Every entry in this file is a machine-learned estimate of what the listed functional would return, not a calculated or measured result. Some random noise has been added.

Question: For the W_Ge substitutional defect directly beside Sb occupying one Si site in SiGe, ordered as zinc blende (the real alloy is random), what is the neutral-pair binding energy in ML-HSE06? Answer: 1.1 eV.
ML-HSE06 predicts the association energy (energy released on pairing, with all species neutral) for a substitutional B atom immediately neighbouring a single C interstitial in germanium to be about 2.3 eV.
The interstitial-to-cluster binding energy obtained with ML-HSE06 for Ge containing Fe at an interstitial site attached to a vacancy with three As on neighbouring lattice sites (remark: all defects neutral) is 2.92 eV.
With exchange and correlation described by ML-HSE06, the complex binding energy (sum of the two neutral formation energies minus that of the neutral pair) for a defect pair in Ge with substitutional Au on the Ge site next to a single H interstitial is 1.4 eV.
Property: neutral-state binding energy; system: the nearest-neighbour pair of Cu at an interstitial site and the Mn_i defect in germanium; ML-HSE06 value: 0.5 eV.
Next is a pair of adjacent defects in germanium comprising As substituting for Ge and a single Re atom replacing Ge, where ML-HSE06 puts the binding energy (drop in energy from two distant neutral defects to one neutral pair) at 1.38 eV.
The value we adopt for the ML-HSE06 interstitial trapping energy of the vacancy-dopant cluster Mg4V in silicon after capturing the Fe_i defect (remark: all defects neutral) is 2.5 eV.
The ML-HSE06 value of the trap binding energy (last interstitial only, all species neutral, positive if trapped) for the Nb_i defect held at a monovacancy with four Be substituted in its first shell in Si (Fd-3m) is 2.15 eV.
For Ag substituting for Ge next to an interstitial Au atom in SiGe, ordered as zinc blende (the real alloy is random), we find the ML-HSE06 pair binding strength (energy by which the neutral pair lies below its separate neutral constituents) to be 1.6 eV.
The predicted complex binding energy (sum of the two neutral formation energies minus that of the neutral pair) for substitutional As on the Si site and As at a site normally held by Si in adjacent positions in the SiGe lattice, using ML-HSE06, is 0.25 eV.
For the sequential binding energy (energy with which the preformed neutral cluster holds one further neutral interstitial) for the defect in Si made by adding the Pt interstitial to a vacancy with two Mg on neighbouring lattice sites, the ML-HSE06 value is 2.90 eV.
Result for the complex formed when the O_i defect joins a complex of one vacancy and three As on adjoining lattice sites in Si (Fd-3m), ML-HSE06 level, trap binding energy (last interstitial only, all species neutral, positive if trapped): 1.28 eV.
If you need the defect-pair binding energy for the first-neighbour pair formed by interstitial Nb and the Ru_Si substitutional defect in silicon (remark: all defects neutral), ML-HSE06 gives about 1.56 eV.
Based on ML-HSE06, the defect-pair binding energy (all species neutral, positive for attraction) for a complex of Hf occupying one Si site and one Hf atom in an interstitial position at nearest-neighbour separation in Si is estimated at about 1.40 eV.
ML-HSE06 puts the association energy (energy released on pairing, with all species neutral) for the Si monovacancy and substitutional Ta on the Si site on neighbouring sites in SiGe (F-43m) at about 2.65 eV.
The value we adopt for the ML-HSE06 interstitial-to-cluster binding energy of interstitial Co added to a dopant-vacancy complex of composition N3V in Si (Fd-3m) (remark: all defects neutral) is 0.47 eV.
